## Ba<sub>2</sub>CuGa<sub>3</sub> in P-6m2, No. 187
ML-r²SCAN results
L*: 73

## Ta<sub>3</sub>W<sub>2</sub> in I4/mmm, No. 139
ML-r²SCAN results
L*: 77

## Cr<sub>5</sub>Mn<sub>2</sub>Ga in I4mm, No. 107
ML-r²SCAN results
L*: 76

## Y<sub>7</sub>Al<sub>12</sub>InSb<sub>8</sub> in P-3m1, No. 164
ML-r²SCAN results
L*: 79

## GaSnIr<sub>8</sub>Pt<sub>8</sub> in Imm2, No. 44
ML-r²SCAN results
L*: 86

## Ba<sub>2</sub>Zn<sub>3</sub>Ga<sub>5</sub>Ag<sub>11</sub>Au<sub>3</sub>F<sub>3</sub> in Imm2, No. 44
ML-r²SCAN results
L*: 84

## HfTiAsP in P-6m2
ML-r²SCAN results
L*: 74

## MnNi<sub>4</sub>Pd<sub>3</sub>Ru in Cmmm, No. 65
ML-r²SCAN results
L*: 85

## NbPdAg<sub>2</sub> in Pmmn, No. 59
ML-r²SCAN results
L*: 79

## YRuO in P-6m2, No. 187
ML-r²SCAN results
L*: 77

## GaZr<sub>4</sub>S<sub>8</sub> in F-43m, No. 216
ML-r²SCAN results
L*: 56

## Y3NiHfN5 in C2/m
ML-r²SCAN results
L*: 60